Estimates, from a fitted model

# ML-estimated coefficient of thermal conductivity [W/(m K)]; ML-estimated characteristic Debye temperature [K]
In0.9Al0.1Pt3 [Pm-3m] | 20, 246
CuBiSBr2 | 0.73, 173
MoSrS4 | 2.1, 235
Al3Tb3As4O15 | 2.7, 433
TeS3 | 1.6, 175
AlNa5Te4 | 0.9, 173
GaLiNa2P2 | 2.7, 379
AgCaSbAs2 | 3.2, 225
ClCoTe2 | 3.8, 217
La0.2Zr0.8Sb2Au0.991 | 7.5, 226
Er3Li2KSe6 | 2.1, 239
Mo4TbP12 | 6.3, 542
AgLuTe2 | 1.0, 171
CaAg4SbPd7 | 38, 232
OsZrNa2O6 [R3, #146] | 3.0, 438
LaSbTe2O | 1.2, 183